Output of a DFT surrogate.

We ran ML-HSE06 hybrid DFT on a Ge vacancy (VGe) in orthorhombic Al2 Ge1 Mg1 P4 in Pmn2₁ (remark: further charges may be stable) and found that its acceptor ionization energy (-1/0) is 1.86 eV.